OsLaAsO (space group P4/nmm) by ML-r²SCAN → K 109 GPa